These calculated values have been blurred a little, so none is exact

According to approximate HSE06, substitutional aluminum on the scandium site complexed with substitutional aluminum on the scandium site in cubic Sc2O3 [Ia-3, No. 206] has a binding energy (positive if they attract) (between neutral defects) of 0.09 eV.

According to approximate HSE06, N on O's site next to Ta on Hf's site in HfO2 [Pca21] (remark: some electrons of N_O–Ta_Hf(-6) may be the host's own; N_O–Ta_Hf(-6) may not be converged; some electrons of N_O–Ta_Hf(-8) may be the host's own; N_O–Ta_Hf(-8) may not be converged) has a transition level above valence band (-6/-8) of 5.99 eV.